Estimates only: a machine-learned model predicted what each named method would give, and no value below is a calculation or measurement. Some random noise has been added.

When a film of Au(001) on ZrSiO4(101) with an amount of hydrogen equivalent to 3/4 ML at the interface (remark: not checked against measurements) is treated with ML-predicted r2SCAN, the relaxed interfacial work of separation is 0.5 J/m².
Q: What is the ML-predicted r2SCAN+rVV10 relaxed film-substrate work of separation for an overlayer of Sn(100) on HfN(001) with fluorine at 6.2 atoms per nm² at the buried interface (remark: this method has passed no lab check, and failed one on pairs that react)? A: 0.85 J/m².
In the case of the Sb_O–Zr_La center in A-La₂O₃, the pair binding energy (positive = bound) for neutral pair from neutral constituents from ML-predicted HSE06 is 3.42 eV.
We report the ML-predicted HSE06 binding energy of the complex (neutral defects, energy cost of separating the pair) for a pair made of a substitutional Co dopant and Fe at an interstitial site in diamond cubic Si (Fd-3m) as 2.0 eV.
The ML-predicted r2SCAN value of the dopant segregation energy for amorphous Nb2O5 on Si(001) with one selenium atom in place of a host Si atom at the interface (remark: an idealized interface; a learned potential made the glass) is -2.0 eV.
Property: binding energy (positive if they attract) (between neutral defects); system: the complex formed by a vanadium dopant on an Al site and Ru in an interstitial position in alpha-alumina (R-3c, #167); ML-predicted HSE06 value: 1.9 eV.
The ML-predicted r2SCAN+rVV10 result for the relaxed adhesion energy (work per area to split the interface, minimized over which surface keeps the impurity) of a layer of Li(110) on a substrate of ZrN(001) with boron at an areal density of 10.5 nm^-2 sandwiched between them (remark: this method has passed no lab check, and failed one on pairs that react) is 1.75 J/m².
Our ML-predicted HSE06 estimate of the overall cluster binding energy (all species neutral, positive when more stable than the fully separated parts) for a monovacancy with one Sb and three Be substituted in its first shell in diamond cubic Si is 6.13 eV.
Note on a Si atom occupying a P lattice site neighboring a Cu atom occupying a Ga lattice site in zinc blende GaP: binding energy (> 0 is attractive) for neutral defects with ML-predicted HSE06 is 0.3 eV.
ML-predicted r2SCAN | the Bi(0001)/corundum-structured Al2O3(0001) boundary decorated with oxygen at 1.00 monolayer coverage (remark: not checked against measurements) | relaxed work of adhesion | 1.12 J/m²
Result for the Rh(111)/Ta-terminated tungsten carbide-structured TaN(0001) stack with fluorine impurities at 1.2e15 cm⁻² between the layers (remark: not checked against measurements), ML-predicted r2SCAN level, relaxed separation work (lower of the values for leaving the impurity on the film or on the substrate): 0.2 J/m².
The relaxed separation work (lower of the values for leaving the impurity on the film or on the substrate) obtained with ML-predicted r2SCAN+rVV10 for the Al(001)/corundum-structured Al2O3(0001) stack with phosphorus impurities at 7.2e14 cm⁻² between the layers (remark: this method failed a lab check: a work of adhesion's change between two substrates) is 1.20 J/m².
With exchange and correlation described by ML-predicted HSE06, the binding energy (neutral pair from neutral constituents, positive means attraction) for a substitutional Co impurity neighboring a substitutional Sn impurity in diamond cubic silicon is 0.2 eV.
Going by ML-predicted r2SCAN, the interface segregation energy (referenced to the dopant inside the semiconductor, negative if the best interface site attracts it) for substitutional aluminum at the junction of Ir and Si(001) (remark: an idealized interface) should be -1.9 eV.
Note that the ML-predicted r2SCAN relaxed separation work (lower of the values for leaving the impurity on the film or on the substrate) for the Os(0001)-on-Nb2O5(111) interface carrying 0.38 ML of hydrogen (remark: not checked against measurements) is 0.8 J/m².
